{"formula": "Ba₂Co₂CSi", "sg": "P4mm", "xc": "ML-DFT (r2SCAN)", "Debye temperature [K]": 224}